Al₀.₇₃Y₀.₂₇O₁.₀₇N₀.₂₉ glass was studied in an ML model of a learned potential, where its density equals 3.70 g/cm³. Pb2ScSbO6 in C2/c was studied in ML-PBE0, where its estimated band gap equals 4.60 eV. the Sr₀.₅Ca₀.₅SnO₃/LaGa₀.₅Sc₀.₅O₃ interface, coherently strained to (001)-oriented LaScO₃ was studied in an ML model of a dielectric-dependent hybrid + spin-orbit coupling (remark: this method failed a lab check), where its hole barrier from the first layer into the second equals -0.69 eV. The (310) surface of ScAl4P5 in Cmc21 was studied in an ML model of the study of adsorption in HSE06 (starting from r2SCAN+rVV10's structures), where its adsorption energy of CO by HSE06 equals -0.69 eV. The (001) face of PbBrCl in Pnma was studied in ML-DFT-r2SCAN, where its ionization potential equals 7.02 eV. Within ML-r2SCAN+rVV10, Sr18HgTe7S15 in C2/m (at 300 K) is found to have an isotopically pure lattice thermal conductivity of 1.93 W/(m K). Na₂CoN in P2₁/c was studied in ML-DFT-HSE06, where its estimated band gap equals 1.20 eV. Ni₂Mn₃O₈ in P6₃mc (at 300 K) was studied in ML-r2SCAN+U, where its isotopically pure lattice thermal conductivity equals 19.6 W/(m K). Within ML-r2SCAN+U, K2RbLi3Mo3O12 in P1 is found to have an energy of formation of -2.25 eV per atom. Within ML-r2SCAN+rVV10, Al₀.₇₄La₀.₂₆O₁.₀₉N₀.₂₇ glass (remark: a learned potential made the glass) is found to have a Young's modulus of 123 GPa. LiBaNpSe3 in Pmn21 was studied in ML-r2SCAN+rVV10, where its hole mass equals 1.57 m_e. Within ML-DFT-r2SCAN, the (10-10) face of Zr₃PN₂ in P-3m1 is found to have a surface energy of 1.71 J/m². Within ML-DFT-HSE06, the (103) face of Mg₂SnGeAs₄ in I-42m (from the bulk band edges) is found to have an ionization potential of 5.26 eV. Within ML-DFT-r2SCAN, Zn2ScAsO6 in C2/c is found to have a hole mass of 3.3 m_e. Pm-3m HoRh(111) on P-3m1 BaMg2As2(0001) was studied in ML-r2SCAN+rVV10 (remark: this method failed a lab check), where its work of separation equals 2.17 J/m². SiO₂-Sc₂O₃ glass (molar ratio 70.1:29.9) was studied in an ML model of a learned potential, where its density equals 2.87 g/cm³. Ba₂Pa₃B₃O₁₄ in P-3 (carriers: electrons) was studied in ML-HSE06 with spin-orbit coupling where it matters, over all directions, where its mean electron mass equals 23.2 electron masses. amorphous Si55Al32K13 oxide was studied in ML-r2SCAN+rVV10 (remark: a learned potential made the glass), where its Young's modulus equals 63 GPa. single-layer molybdenum diselenide supported on rhodium(110) was studied in ML-r2SCAN+rVV10, where its unrelaxed work of separation equals 1.57 J/m². SrZn₃Sn₃ in R-3m was studied in ML-DFT-r2SCAN, where its bulk modulus equals 48.6 GPa. the In₀.₂₅Al₀.₀₆₂₅Ga₀.₆₈₇₅Sb/InAlAs (In content 25%) interface, coherently strained to (110)-oriented Ge was studied in ML-HSE06 + spin-orbit coupling (remark: this method failed a lab check), where its electron barrier from the first layer into the second equals 0.27 eV. Ni migration by the vacancy mechanism in Ni8N5 in R-3m (path: the easiest) was studied in ML-r2SCAN on a learned potential's paths, where its migration barrier equals 1.16 eV. Within ML-HSE06 + spin-orbit coupling, Al0.9375Ga0.0625P0.75Sb0.25/In0.75Al0.25P on GaAs(001) (remark: this method failed a lab check) is found to have a hole barrier from the first layer into the second of 0.24 eV. Within ML-r2SCAN+rVV10, Mg3NiSb in P21/m is found to have an estimated band gap of 0.00 eV.